Compound & Symmetry & Theory & Colour parameter L* \\
\hline
MoMn$_2$Hf & Immm & ML-r²SCAN & 79.5 \\
ZnMnU$_2$ & P2$_1$2$_1$2 & ML-r²SCAN & 83.0 \\
VLi$_2$Te$_4$ & C2/m & ML-r²SCAN+rVV10 & 67.0 \\
FeLaSr & Pnma & ML-r²SCAN & 78.0 \\
YAu2As2 & R-3c & ML-r²SCAN & 70.8 \\
InBa$_4$O$_2$ & Ima2 & ML-r²SCAN+rVV10 & 64.4 \\
CuMg$_{11}$Ba & C2/m & ML-r²SCAN & 91.4 \\
Pt$_8$Pd & Ia$\bar{3}$d & ML-r²SCAN & 90.3 \\
Ni$_2$LaBaSb$_2$ & P$\bar{3}$m1 & ML-r²SCAN+rVV10 & 66.8 \\
Ti$_3$Co$_2$La$_3$ & I4$_1$md & ML-r²SCAN & 82.0 \\
Cr$_4$USi$_8$ & I4/mmm & ML-r²SCAN & 75.6 \\
Zr3Mn2In3 & P-62m & ML-r²SCAN & 76.9 \\
SnLa$_8$Te$_4$S$_3$ & R$\bar{3}$m & ML-r²SCAN+rVV10 & 56.1 \\
La3CrGa2Cu11Mo & P-4m2 & ML-r²SCAN & 81.3 \\
Sn$_2$In$_3$Sc & Cmmm & ML-r²SCAN & 89.2 \\
Au$_6$Pd$_6$Sr & P6$_3$/mmc & ML-r²SCAN & 77.9 \\
Sr$_4$ZnCuAs$_8$Ir$_6$ & P$\bar{4}$m2 & ML-r²SCAN & 71.0 \\
Cr3Ga2Co2PdPt12 & Cm & ML-r²SCAN & 83.4 \\
PdYGe$_3$ & P2/m & ML-r²SCAN & 77.7 \\
La$_3$Pd$_2$Nb$_4$ & P$\bar{3}$m1 & ML-r²SCAN & 82.0 \\
Pt$_3$GeTe & Pmc2$_1$ & ML-r²SCAN & 79.3 \\
InZn$_3$ & P4/mmm & ML-r²SCAN & 94.7 \\
TiGaIrZn & F-43m & ML-r²SCAN & 78.1 \\
ZnHfSc$_4$ & P4/mmm & ML-r²SCAN & 74.6 \\